Estimated by a model fitted to DFT

NiAl(110) coating on NaCl(001); ML-estimated r²SCAN+rVV10 (remark: this method failed a lab check: a work of adhesion's change between two substrates); interfacial cleavage energy 0.34 J/m^2
IrO2(100) (P4_2/mnm) with a ThGe(100) (Fm-3m) overlayer; ML-estimated r²SCAN+rVV10; work of separation (WoS) 3.59 J/m^2
Ta2B(101) (I4/mcm) with a NbRh3(100) (Pm-3m) overlayer; ML-estimated r²SCAN+rVV10; work of separation (WoS) 5.2 J/m^2
ScS(100) (Fm-3m) with a SrNbO3(101) (Pnma) overlayer; ML-estimated r²SCAN+rVV10; work of separation (WoS) 1.6 J/m^2
TiSi2(001) (Cmcm) with a HoHg(111) (Pm-3m) overlayer; ML-estimated r²SCAN+rVV10; work of separation (WoS) 2.41 J/m^2
Al(111) coating on NbB(111); ML-estimated r²SCAN+rVV10 (remark: this method has passed no lab check, and failed one on pairs that react); interfacial cleavage energy 3.26 J/m^2
Mg2NF(101) (I4_1/amd) with a Sn(110) (I4_1/amd) overlayer; ML-estimated r²SCAN+rVV10 (remark: this method failed a lab check: work of separation); work of separation (WoS) 0.66 J/m^2
Ti2O(01-11) (P-3m1) with a Ti2AlC(0001) (P6_3/mmc) overlayer; ML-estimated r²SCAN+rVV10; work of separation (WoS) 3.79 J/m^2
LaH2(111) (Fm-3m) with a HfH2(101) (I4/mmm) overlayer; ML-estimated r²SCAN+rVV10; work of separation (WoS) 1.21 J/m^2
TaNi2(001) (I4/mmm) with a SrPd2(100) (Fd-3m) overlayer; ML-estimated r²SCAN+rVV10; work of separation (WoS) 3.15 J/m^2
Pd2Si(11-21) (P-62m) with a Lu(10-10) (P6_3/mmc) overlayer; ML-estimated r²SCAN+rVV10; work of separation (WoS) 3.6 J/m^2
P63/mmc Zn(0001) on Pm-3m YPt3(100); ML-estimated r²SCAN+rVV10; work of separation (WoS) 3.47 J/m^2